The ML-estimated elastic stiffness c_44 of Fe17K2 equals 114 GPa.
The tabulated ML-estimated melting temperature of platinum monobromide is 980 kelvin.